Estimates, from a fitted model

# ML-estimated bandgap [eV]; ML-estimated Debye temperature [K]; ML-estimated room-temperature thermal conductivity [W/(m K)]
LiGa$_{0.5}$In$_{0.5}$Te$_{2}$: 1.8 185 2.78
Li$_{2}$CsSb: 1.4 192 1.79
Zn$_{0.99}$Mn$_{0.01}$Sb: 0.58 243 3.27
CsNi$_{0.85}$Zn$_{0.15}$I$_{3}$: 1.3 112 0.497
Pb$_{4}$SeF$_{6}$: 3.0 175 0.68
SiAgF5: 6.1 251 0.92
In$_{2}$Co$_{0.04}$Fe$_{0.96}$Se$_{4}$: 1.2 195 2.04
Ba0.98Eu0.02SnO3: 3.3 509 8.0
PbHf0.94Ti0.06O3: 3.6 332 1.84
LaGdIrRu3O11: 0.24 429 3.54
NaInGeSe4: 2.3 168 1.08
NaBr$_{0.8}$Cl$_{0.2}$: 7.0 232 2.14
In$_{3}$LiSb$_{2}$S$_{2}$: 0.9 217 2.80
Li$_{0.9}$Zn$_{0.06}$Ge$_{1.94}$Al$_{0.1}$N$_{3}$ (Cmc2$_{1}$): 3.9 642 14.9
AgCoSe$_{2}$ (R3c): 0.35 204 2.85
Sn$_{2.9}$Si$_{0.1}$N$_{4}$: 1.8 488 23.2
Ca6ZrO8: 5.6 584 4.62
Cd$_{3}$Te$_{2}$PdCl$_{6}$: 2.1 165 0.70
Ho$_{2}$KAs$_{3}$O$_{10}$ (P2$_{1}$/m): 4.8 341 2.21
VEuRbO$_{4}$: 2.3 315 2.72
TlCr$_{0.96}$Fe$_{0.04}$O$_{3}$: 1.5 391 3.57
Na$_{0.03}$K$_{0.97}$Si$_{2}$P$_{3}$: 1.8 353 5.9
Zr$_{2}$CN$_{3}$: 2.1 527 13.3
CuFe0.8Mn0.2O2: 1.3 411 4.76